Machine-learning estimates, not calculations

According to ML-estimated r2SCAN+rVV10, the orthorhombic Bi2GeO5 (100)/TiO2 (112) (I41/amd) interface has a work of separation of 1.31 J/m².
According to ML-estimated r2SCAN+rVV10, P42/ncm AuBr(001) on Fm-3m LaP(100) has a work of separation of 0.47 J/m².
At the ML-estimated r2SCAN+rVV10 level, the rhombohedral SrCN2 (01-12)/rhombohedral RbSmO2 (10-14) interface shows a work of separation of 0.67 J/m².
At the ML-estimated r2SCAN+rVV10 level, the B2 TbMg (110)/tetragonal MgF2 (100) interface (remark: this method failed a lab check: work of separation) shows a work of separation of 0.98 J/m².
At the ML-estimated r2SCAN+rVV10 level, the tetragonal Ba2ZnN2 (001)/orthorhombic RuSb2 (101) interface shows a work of separation of 0.94 J/m².
At the ML-estimated r2SCAN+rVV10 level, the trigonal Ti2O (0001)/c-BN (110) interface (remark: this method failed a lab check: work of separation) shows a work of separation of 3.95 J/m².
According to ML-estimated r2SCAN+rVV10, the MAX-phase V2GaC (10-10)/tetragonal FeNi (101) interface has a work of separation of 2.38 J/m².
According to ML-estimated r2SCAN+rVV10, the C15 LuIr2 (111)/tetragonal Ta3B2 (111) interface has a work of separation of 5.4 J/m².
According to ML-estimated r2SCAN+rVV10, I4/mcm W2B(101) on Fm-3m Ca(100) has a work of separation of 2.28 J/m².
At the ML-estimated r2SCAN+rVV10 level, the orthorhombic Cu2SnTe3 (010)/rhombohedral RbSmSe2 (0001) interface (remark: this method failed a lab check: work of separation) shows a work of separation of 0.27 J/m².
At the ML-estimated r2SCAN+rVV10 level, Cmcm FeAl6(111) on C2/c Nb2O5(001) (remark: this method failed a lab check: work of separation) shows a work of separation of 1.41 J/m².
At the ML-estimated r2SCAN+rVV10 level, the tetragonal ZrSiS (001)/orthorhombic Zr2Se (010) interface shows a work of separation of 1.59 J/m².
At the ML-estimated r2SCAN+rVV10 level, Pm-3n V3Si(110) on Cmmm Nb5B6(010) shows a work of separation of 5.02 J/m².
At the ML-estimated r2SCAN+rVV10 level, the antiperovskite Ti3InN (100)/cubic LiZn (100) interface shows a work of separation of 3.01 J/m².
According to ML-estimated r2SCAN+rVV10, the hexagonal Sr (10-11)/hexagonal NbN (10-12) interface has a work of separation of 2.57 J/m².
At the ML-estimated r2SCAN+rVV10 level, the antiperovskite K3OI (110)/tetragonal ZrO2 (100) interface shows a work of separation of 0.38 J/m².
At the ML-estimated r2SCAN+rVV10 level, the hexagonal NdGa2 (0001)/Td-TaIrTe4 (001) interface shows a work of separation of 1.52 J/m².
According to ML-estimated r2SCAN+rVV10, the tetragonal TiGa3 (112)/tetragonal CoPt (101) interface has a work of separation of 3.88 J/m².
According to ML-estimated r2SCAN+rVV10, the hexagonal GaS (0001)/cubic GeTe (111) interface has a work of separation of 0.23 J/m².
According to ML-estimated r2SCAN+rVV10, the rhombohedral PtTe (0001)/trigonal CaCd2As2 (0001) interface (remark: this method failed a lab check: work of separation) has a work of separation of 0.56 J/m².
According to ML-estimated r2SCAN+rVV10, the hexagonal Hf (10-10)/bcc W (100) interface has a work of separation of 5.82 J/m².
At the ML-estimated r2SCAN+rVV10 level, the trigonal Pr2O2S (0001)/cubic Si (111) interface shows a work of separation of 1.44 J/m².
According to ML-estimated r2SCAN+rVV10, I4/m Nb5Se4(100) on I41md TaAs(001) has a work of separation of 2.03 J/m².
According to ML-estimated r2SCAN+rVV10, the C15 YPt2 (110)/pyrite-type PdAs2 (110) interface has a work of separation of 2.68 J/m².